Machine-learning estimates, not calculations

ML-predicted r2SCAN+rVV10 gives a Pb (001) coating on BaO-terminated BaTiO$_{3}$ (001) (remark: this method failed a lab check: a work of adhesion's change between two substrates) a work of separation W$_{sep}$ of 0.4 J/m².
ML-predicted r2SCAN+rVV10 predicts that the WC-type ZrTe (11-20)/orthorhombic Ag$_{3}$Sn (100) interface has a work of separation W$_{sep}$ of 1.3 J/m².